Note: every value here is a machine-learned estimate of the named method's result; none was calculated or measured. Some random noise has been added.

At the estimated HSE06 level, the neutral complex binding energy for a defect pair in GaN (P63mc) with Mo substituting for Ga next to a vacant Ga site is 2.21 eV.
Within estimated HSE06, the neutral complex binding energy for a pair of adjacent defects in AlAs comprising a single S interstitial and one S atom in place of a host As atom comes to 1.7 eV.
The estimated HSE06 functional places the defect-pair binding energy (all species neutral, positive for attraction) for an interstitial Zn atom and Ga substituting for Zn on neighbouring sites in zinc-blende ZnTe at 0.5 eV.
When the first-neighbour pair formed by the Li interstitial and a single F atom replacing O in θ-Al2O3 is treated with estimated HSE06, the pair binding strength (energy by which the neutral pair lies below its separate neutral constituents) is about 0.2 eV.
As for Se at a site normally held by S adjacent to a single Ag interstitial in ZnS, the binding energy (energy released when two neutral defects form a neutral pair) with estimated HSE06 comes out at 0.46 eV.
For reference, the estimated HSE06 binding energy (neutral pair relative to its separate neutral parts, positive if bound) for La2O3 containing the Cl_O substitutional defect and Sc at an interstitial site as nearest neighbours is about 0.0 eV.
If you need the neutral-state binding energy for the first-neighbour pair formed by one Hf atom in place of a host C atom and vanadium at a site normally held by C in C, estimated HSE06 gives about 2.54 eV.
According to estimated HSE06, the neutral-pair binding energy for interstitial Zn directly beside a single vanadium interstitial in bulk 2H-WSe2 equals 0.77 eV.
The estimated HSE06 functional places the pair binding energy (energy of the isolated neutral defects minus that of the neutral pair) for Ga substituting for Be in the first coordination shell of Sc at a site normally held by Be in BeO at about 0.9 eV.
